Approximate values from a learned model

According to ML-r2SCAN with spin–orbit coupling, triclinic C11H10BPO2S in P-1 has a r2SCAN gap with the coupling of 3.58 eV. According to ML-r2SCAN with spin–orbit coupling, Rb3Bi2Br6Cl3 in P-3m1 has a r2SCAN gap with the coupling of 2.06 eV. At the ML-r2SCAN with spin–orbit coupling level, tetragonal In6AlBa9O15F9 in I4/mmm shows a r2SCAN gap with the coupling of 2.04 eV. At the ML-r2SCAN with spin–orbit coupling level, B12H10Li2O6 in P-4m2 shows a r2SCAN gap with the coupling of 4.60 eV.